Learned estimates of DFT results for materials that may not exist (not first-principles results)

monoclinic Ag2ZnSiSe4 (No. 7), (010) slab by ML-r2SCAN+rVV10 => E_vac − E_VBM 5.88 eV
monoclinic silica (SiO2) (No. 14), (011) slab by ML-r2SCAN+rVV10 => E_vac − E_VBM 7.75 eV
tetragonal Ca4OF6 (No. 111), (001) slab by ML-r²SCAN => E_vac − E_VBM 6.14 eV
trigonal Sr6HIBrN3 (No. 164), (10-11) slab by ML-r²SCAN => E_vac − E_VBM 3.40 eV
hexagonal Tl3BS3 (No. 176), (0001) slab by ML-r²SCAN => E_vac − E_VBM 4.69 eV
C10H9NO (P21), (102) surface by ML-r²SCAN => E_vac − E_VBM 5.38 eV
tetragonal AgMg2GaSe4 (No. 121), (001) slab by ML-r2SCAN+rVV10 => E_vac − E_VBM 6.29 eV
rhombohedral Na2Mg3Br8 (No. 166), (0001) slab by ML-r²SCAN => E_vac − E_VBM 6.04 eV
tetragonal Na2VAsW2O12 (No. 122), (211) slab by ML-r²SCAN => E_vac − E_VBM 7.02 eV
In2SnTe (I-42d), (110) surface by ML-r²SCAN => E_vac − E_VBM 4.62 eV
In3NbO7 (C2221), (011) surface by ML-r²SCAN => E_vac − E_VBM 6.97 eV
triclinic K2PdS8O26 (No. 2), (011) slab by ML-r²SCAN => E_vac − E_VBM 7.49 eV